ML-HSE06 predicts that rhombohedral CsAgPtCl₆ (R3m) has an estimated SOC-corrected minimum direct gap of 2.61 eV.